Machine-learning estimates, not calculations

Formula & Functional & Remark & Ideal work of separation [J m⁻²] \\
\hline
tetragonal PbF$_{4}$(001) deposited on cubic CdSe(110) & ML-predicted r2SCAN+rVV10 & - & 0.66 \\
rhombohedral SmSI(0001) deposited on cubic C(111) & ML-predicted r2SCAN+rVV10 & - & 0.51 \\
tetragonal Nb$_{5}$Te$_{4}$(110) deposited on orthorhombic RbO(011) & ML-predicted r2SCAN+rVV10 & this method failed a lab check: work of separation & 0.27 \\
monoclinic MoO$_{2}$(10$\bar{1}$) deposited on cubic SrCl$_{2}$(111) & ML-predicted r2SCAN+rVV10 & this method failed a lab check: work of separation & 0.52 \\
face-centered cubic Pt(110) deposited on monoclinic GaTe(20$\bar{1}$) & ML-predicted r2SCAN+rVV10 & this method failed a lab check: work of separation & 1.38 \\
P-6m2 WC(10-10) on Pm-3m ScPt3(100) & ML-predicted r2SCAN+rVV10 & - & 4.99 \\
P63/mmc Ta4AlC3(0001) on Pnma Ir2Si(100) & ML-predicted r2SCAN+rVV10 & - & 5.59 \\
hexagonal Ti$_{2}$AlC(0001) deposited on chalcopyrite MgGeAs$_{2}$(100) & ML-predicted r2SCAN+rVV10 & this method failed a lab check: work of separation & 3.52 \\
anti-ThCr2Si2-type Gd$_{2}$BiO$_{2}$(103) deposited on tetragonal Mn$_{3}$Ga(001) & ML-predicted r2SCAN+rVV10 & - & 2.08 \\
hexagonal LaZn$_{5}$(0001) deposited on tetragonal MoSi$_{2}$(110) & ML-predicted r2SCAN+rVV10 & - & 2.89 \\
α-Al(100) deposited on sillenite-type Bi$_{12}$GeO$_{20}$(110) & ML-predicted r2SCAN+rVV10 & this method failed a lab check: work of separation & 1.55 \\
cubic actinium(111)/cubic thallium hexachloroplatinate (111) & ML-predicted r2SCAN+rVV10 & this method failed a lab check: work of separation & 2.34 \\
Fd-3m ZrMo2(111) on P63/mmc Os(10-11) & ML-predicted r2SCAN+rVV10 & - & 6.34 \\
B3 BeTe(110) deposited on cubic SrTiO$_{3}$(100) & ML-predicted r2SCAN+rVV10 & - & 0.73 \\
TiSi$_{2}$(111) (Fddd) deposited on tetragonal LaOF(001) & ML-predicted r2SCAN+rVV10 & this method failed a lab check: work of separation & 0.7 \\
orthorhombic YCuS$_{2}$(001) deposited on rhombohedral Al$_{6}$Ge$_{5}$(11$\bar{2}$0) & ML-predicted r2SCAN+rVV10 & - & 0.76 \\
P42/mmc PtS(101) on R3m GeTe(11-20) & ML-predicted r2SCAN+rVV10 & - & 0.87 \\
R-3m NaLuS2(10-14) on I-42m Cu2CdSnS4(001) & ML-predicted r2SCAN+rVV10 & - & 0.79 \\
I4/m Nb4N5(001) on Cmcm CaSO4(010) & ML-predicted r2SCAN+rVV10 & this method failed a lab check: work of separation & 0.95 \\
C2/m Pt3Si(11-1) on Fm-3m CeO2(111) & ML-predicted r2SCAN+rVV10 & this method failed a lab check: work of separation & 1.62 \\
Al(001)/YOF(0001) interface & ML-predicted r2SCAN+rVV10 & this method failed a lab check: a work of adhesion's change between two substrates & 0.28 \\
B2 TmTl(111) deposited on hexagonal LaZn$_{5}$(11$\bar{2}$1) & ML-predicted r2SCAN+rVV10 & - & 2.14 \\
P21/m NbSe3(001) on Fm-3m Li2Se(110) & ML-predicted r2SCAN+rVV10 & this method failed a lab check: work of separation & 0.37 \\
cubic NiMnSb(100) deposited on orthorhombic CaCl$_{2}$(100) & ML-predicted r2SCAN+rVV10 & this method failed a lab check: work of separation & 0.73 \\
cubic CoSi$_{2}$(111) deposited on tetragonal Ta$_{2}$Ni(211) & ML-predicted r2SCAN+rVV10 & - & 4.74 \\
orthorhombic Nb$_{2}$C(100) deposited on tetragonal K$_{2}$HgO$_{2}$(001) & ML-predicted r2SCAN+rVV10 & this method failed a lab check: work of separation & 2.61 \\
L12 ScRh$_{3}$(100) deposited on emplectite BiCuS$_{2}$(001) & ML-predicted r2SCAN+rVV10 & this method failed a lab check: work of separation & 2.27 \\
rutile-type RuO$_{2}$(110) deposited on body-centered cubic Li(100) & ML-predicted r2SCAN+rVV10 & - & 3.43 \\
anti-ThCr2Si2-type Gd$_{2}$BiO$_{2}$(101) deposited on cubic AlP(110) & ML-predicted r2SCAN+rVV10 & this method failed a lab check: work of separation & 1.12 \\
hexagonal Ru(0001) deposited on hexagonal NbN(10$\bar{1}$1) & ML-predicted r2SCAN+rVV10 & - & 4.41 \\
Ba(110)/Ta$_{2}$C(01$\bar{1}$2) interface & ML-predicted r2SCAN+rVV10 & this method has passed no lab check, and failed one on pairs that react & 1.76 \\
R-3m RbSmS2(10-14) on Fm-3m KI(110) & ML-predicted r2SCAN+rVV10 & - & 0.33 \\